{"formula": "Ba₇Fe₇RuW", "sg": "R3̄m", "xc": "ML-r2SCAN", "cohesive energy (E_coh) [eV/atom]": 3.59}
{"formula": "Ag₃Br₆CoI₂", "sg": "C2/m", "xc": "ML-r2SCAN+rVV10", "cohesive energy (E_coh) [eV/atom]": 2.55}
{"formula": "O₄Zr", "sg": "I4₁/a", "xc": "ML-r2SCAN", "cohesive energy (E_coh) [eV/atom]": 5.55}
{"formula": "GeYZn₂", "sg": "P4/mmm", "xc": "ML-r2SCAN", "cohesive energy (E_coh) [eV/atom]": 3.11}
{"formula": "Al3V4Mo2Se3", "sg": "I4mm", "xc": "ML-r2SCAN", "cohesive energy (E_coh) [eV/atom]": 4.55}
{"formula": "SrSiAs2", "sg": "C2/c", "xc": "ML-r2SCAN+rVV10", "cohesive energy (E_coh) [eV/atom]": 4.02}
{"formula": "Co₂Ni₃", "sg": "R3̄m", "xc": "ML-r2SCAN", "cohesive energy (E_coh) [eV/atom]": 4.68}
{"formula": "CeO₂Tc", "sg": "P6̄", "xc": "ML-r2SCAN", "cohesive energy (E_coh) [eV/atom]": 6.40}